These notes report only estimates from a machine-learned model of what the named methods would give, not calculations or measurements. Some random noise has been added.

If you need the segregation energy per atom (most stable interface position minus a position inside the semiconductor) for the Re/Si(001) heterointerface hosting the copper interstitial (remark: an idealized interface), ML-estimated r²SCAN gives -1.93 eV.
Property: association energy for neutral pair from neutral constituents (positive means attraction); system: Ca on Ti's site next to interstitial vanadium in tetragonal SrTiO3 (I4/mcm); ML-estimated HSE value: about 4.5 eV.
The table lists the ML-estimated HSE binding energy (positive if they attract) (between neutral defects) for the Sn-Ni pair (Sn(Si)–Ni(i)) in zinc-blende GeSi (ordered alloy structure) as about 0.46 eV.
Turning to interstitial H next to interstitial Nb in BN (F-43m), the ML-estimated HSE pair binding energy (positive = bound) for neutral defects amounts to 1.75 eV.
For a system consisting of a film of Al<sub>3</sub>Sc(111) on Ta<sub>2</sub>C(01-11) (anti-CdI2 structure) with 4.6e14 chlorine atoms per square centimetre at the interface (remark: this method has passed no lab check, and failed one on pairs that react), the ML-estimated r2SCAN+rVV10 work of separation (relaxed separated slabs minus the joined interface, per unit area, with the impurity on its preferred side) is 0.60 J m-2.
Based on ML-estimated HSE, the pair binding energy for neutral pair from neutral constituents (positive means attraction) for the Ag_{Ge}-F_{Si} associate in zinc-blende SiGe (an ordered alloy) is estimated at 2.52 eV.
Estimated binding energy for neutral pair from neutral constituents (> 0 is attractive) for Bi on Ti's site next to Ta on Sr's site in tetragonal SrTiO3 (I4/mcm) (ML-estimated HSE): 2.4 eV.
The value we adopt for the ML-estimated r²SCAN interfacial segregation energy of interstitial lithium at the Ge(110) face beneath a layer of Re (remark: an idealized interface) is -0.69 eV.
Based on ML-estimated r²SCAN, the segregation energy (best interface site versus semiconductor bulk, negative values favour pile-up) for an extra nitrogen atom between lattice sites located at the Si(001)/a-AlO<sub>1.29</sub>N<sub>0.14</sub> boundary (remark: an idealized interface; a learned potential made the glass) is estimated at about -1.6 eV.
Applied to the Ni_i defect at the interface that Si(110) forms with Zr<sub>5</sub>Te<sub>4</sub> (remark: an idealized interface), ML-estimated r²SCAN gives the segregation energy per atom (most stable interface position minus a position inside the semiconductor) as -3.0 eV.
